ML-HSE06+SOC gives the interface of InAs with In0.5Ga0.5As0.5Sb0.5 grown on In0.125Ga0.875As(001) (remark: this method failed a lab check) a valence band offset (first layer relative to the second layer) of -0.5 eV. ML-HSE06+SOC gives the interface of Hg0.3125Zn0.1875Mg0.5S0.4375Se0.3125Te0.25 with AlAs0.6875P0.3125 grown on Ge0.875Sn0.125(110) (remark: this method failed a lab check) a valence band offset (first layer relative to the second layer) of -0.3 eV. ML-HSE06+SOC gives the interface of In0.125Ga0.875P with Hg0.3125Zn0.6875S grown on GaAs(001) (remark: this method failed a lab check) a valence band offset (first layer relative to the second layer) of 0.7 eV. ML-HSE06+SOC gives the interface of InAs0.875Sb0.125 with ZnS0.625Se0.25Te0.125 grown on GaAs(001) (remark: this method failed a lab check) a valence band offset (first layer relative to the second layer) of 1.3 eV.